README: all listed values are machine-learned estimates of what the stated method would give and should not be cited as calculations or measurements. Some random noise has been added.

Based on estimated HSE06, the pair binding energy for neutral defects (energy cost of separating the pair) for a pair made of a Cl interstitial and an Al interstitial in diamond cubic elemental silicon (Fd-3m) is estimated at 0.76 eV.
For a monovacancy with one Al and three C substituted in its first shell in diamond-cubic Ge (Fd-3m) (remark: all defects neutral), estimated HSE06 gives the total vacancy-dopant binding energy as 0.3 eV.
Entry for an extra Pt atom between lattice sites held at a monovacancy with four N substituted in its first shell in diamond-cubic germanium (Fd-3m, #227): estimated HSE06 neutral-interstitial binding energy = about 0.90 eV.
Result for α-Ge containing a single B interstitial attached to a vacant site bordered by three Ga in substitutional positions, estimated HSE06 level, interstitial trapping energy (energy before capture minus energy after, neutral charge states throughout): about 5.1 eV.
As for the Sc-Br pair (Sc$_\text{i}$–Br$_\text{Si}$) in zinc-blende SiGe (an ordered alloy), the binding energy of the complex (energy cost of separating the pair) for neutral pair from neutral constituents with estimated HSE06 comes out at about 2.63 eV.
Entry for a complex of one vacancy and two S on adjoining lattice sites in Si (silicon) after capturing one vanadium atom in an interstitial position: estimated HSE06 sequential binding energy (energy with which the preformed neutral cluster holds one further neutral interstitial) = 1.8 eV.
The estimated HSE06 functional places the association energy (neutral pair from neutral constituents, positive means attraction) for the Ru–Se complex (Ru_Ge–Se_Si) in zinc blende Si0.5Ge0.5 (atomically ordered alloy) at 1.9 eV.
Result for the Mn interstitial added to a vacancy whose nearest neighbours include one C in diamond-cubic germanium (Fd-3m), estimated HSE06 level, interstitial binding energy (relative to the existing neutral cluster and a distant neutral interstitial, positive if bound): 4.3 eV.
